Compound  Symmetry  Case  Functional  Remark  Result
rhombohedral Al7CrO12  R-3  -  ML-DFT (r2SCAN)  -  electronic permittivity by r2SCAN 3.4
SrZn2Hf2O7  I4/mmm  -  ML-DFT (r2SCAN)  without LO-TO splitting  top optical phonon 742 cm-1
cubic Mg3As2  Ia-3  Te dopant on an As site  ML-hybrid DFT (HSE06)  further charges may be stable  transition level above valence band (0/-1) 2.3 eV
amorphous Ge7Sb4Te84Se5  -  -  an ML model of a learned potential  -  density 5.7 g/cm³